Compound  Space group  Method  Estimated energy band gap [eV]
AgAu3O8F4  R3m  ML-HSE  1.49
trigonal La₆CoSn₂S₁₄  P3, #143  ML-HSE  2.85
monoclinic SrSn₇Ge₁₆O₄₀  C2, #5  ML-HSE  3.64
Sr9CaZn2Te8Se4  P63/mmc  ML-GW (G₀W₀@HSE06)  2.97
orthorhombic trivanadium pentoxide  Cmcm, #63  ML-HSE  1.38
orthorhombic Rh₆VO₄(PO₄)₅  Amm2, #38  ML-HSE  2.32
orthorhombic Ca₃NbZnCdAs₃S₇  C222, #21  ML-HSE  1.06
triclinic ZnMgF₄  P-1, #2  ML-HSE  7.29
tetragonal Zr₂PdPtCu₂In₂  P-4m2, #115  ML-HSE  0.00
triclinic La₈Ga₇InO₂₄  P-1, #2  ML-HSE  5.33
Bi2NiFeO8  Cmmm  ML-HSE  0.09
monoclinic Ba₆PdO₈  C2/c, #15  ML-HSE  2.66
AgCuCdSiSe4  I-4  ML-DD-RSH-CAM with spin-orbit coupling  1.79
rhombohedral Cd₅Te₄S  R3m, #160  ML-QSGW  1.66
monoclinic Si₇H₁₄Bi₄O₃  C2/c, #15  ML-HSE  1.75
Rb2TeSe2  Cmc21  ML-HSE  1.47